Surrogate-model predictions

| Formula | Symmetry | System | Theory | Remark | Result |
|---|---|---|---|---|---|
| monoclinic ZrO2 | - | vacant oxygen site beside arsenic substituting for zirconium | ML-estimated HSE06 | shallow levels aren't counted | transition level below conduction band (+1/-1) 1.43 eV |
| 4H-SiC | P63mc | Ag_C-Sn_Si pair | ML-HSE06 | shallow levels aren't counted | transition level below conduction band (-1/-2) 0.84 eV |
| beta-Si3N4 | P63/m | nearest-neighbor pair of a rhenium atom occupying a silicon site and gallium on the silicon site | ML-estimated HSE06 | shallow levels aren't counted | depth of the 0/-1 level below the CBM 2.31 eV |
| polar orthorhombic HfO2 | - | Ag on Hf's site next to W on Hf's site | ML-estimated HSE06 | shallow levels aren't counted | E_C − ε(-6/-7) 0.43 eV |
| bixbyite In2O3 | - | nearest-neighbour pair of a single Be interstitial and the N-on-O substitution | ML-HSE06 | shallow levels aren't counted | +6/+5 transition level relative to the CBM (downward) 2.2 eV |
| θ-Al2O3 | C2/m | B on Al's site next to C on O's site | surrogate HSE06 | shallow levels aren't counted | distance of the -1/-2 level below the conduction band 1.52 eV |
| HfSiO4 | I41/amd | nearest-neighbour pair of an interstitial Mn atom and one P atom in place of a host Si atom | ML-predicted HSE06 | shallow levels aren't counted | charge transition level (+2/+1) below the conduction band minimum 3.41 eV |
| bixbyite Sc2O3 | - | single C interstitial directly beside a vacant O site | ML-predicted HSE06 | shallow levels aren't counted | CBM-referenced depth of ε(+4/+2) 3.53 eV |
| zincite (ZnO) | - | 1NN complex of one Fe atom in place of a host Zn atom with the Br_O substitutional defect | surrogate HSE06 | shallow levels aren't counted | +2/+1 level below the conduction band minimum 1.45 eV |
| wurtzite AlN | - | Cl_N-Mn_Al complex | ML-estimated HSE06 | shallow levels aren't counted | E_C − ε(0/-1) 0.31 eV |
| β-Ga2O3 | - | Ga vacancy next to interstitial N | surrogate HSE06 | shallow levels aren't counted | charge transition level (+2/+1) below the conduction band minimum 2.77 eV |